A fitted model's guesses for possibly hypothetical materials (not calculations).

ML-r²SCAN predicts that V2ScB6 (space group Immm) has an electrical resistivity at 300 K of 13.9 micro-ohm cm.